Surrogate-model predictions

compound & functional & remark & ideal work of separation [J/m^2] \\
\hline
CoGa (110) grown on ThRh$_3$ (100) & ML-predicted r²SCAN+rVV10 & - & 4.07 \\
Ti$_6$Ge$_5$ (010) grown on LaZn (100) & ML-predicted r²SCAN+rVV10 & - & 2.75 \\
YB$_{12}$ (110) grown on cubic GaN (110) & ML-predicted r²SCAN+rVV10 & this method failed a lab check: work of separation & 3.41 \\
PdSi (111) grown on hexagonal Co (10$\bar{1}$0) & ML-predicted r²SCAN+rVV10 & - & 4 \\
film of La (111) on Ti-terminated Ti$_2$AlC (0001) & ML-predicted r²SCAN+rVV10 & this method has passed no lab check, and failed one on pairs that react & 2.77 \\
Fm-3m Ir(110) on I-43d Cu15Si4(110) & ML-predicted r²SCAN+rVV10 & - & 4.78 \\
LaRu$_2$ (100) grown on Na (100) & ML-predicted r²SCAN+rVV10 & - & 1.26 \\
TmTl (111) grown on TbTe (100) & ML-predicted r²SCAN+rVV10 & - & 1.27 \\
LaRu$_2$ (111) grown on NbRh$_3$ (110) & ML-predicted r²SCAN+rVV10 & - & 3.48 \\
t-HfO$_2$ (001) grown on Sr$_2$B$_2$O$_5$ (001) & ML-predicted r²SCAN+rVV10 & - & 1.04 \\
R-3m SrSn2As2(0001) on P63/mmc Cr2AlC(0001) & ML-predicted r²SCAN+rVV10 & - & 1.87 \\
K(110) on MoB(110) (α-MoB structure) & ML-predicted r²SCAN+rVV10 & this method has passed no lab check, and failed one on pairs that react & 1.24 \\
NbPd$_3$ (112) grown on AlSb (110) & ML-predicted r²SCAN+rVV10 & this method failed a lab check: work of separation & 2.17 \\
CoB (110) grown on Ru (0001) & ML-predicted r²SCAN+rVV10 & - & 4.7 \\
YMg (100) grown on HoRh (100) & ML-predicted r²SCAN+rVV10 & - & 3.5 \\
Rh (110) grown on TiO$_2$ (110) (P4$_2$/mnm) & ML-predicted r²SCAN+rVV10 & this method failed a lab check: work of separation & 1.32 \\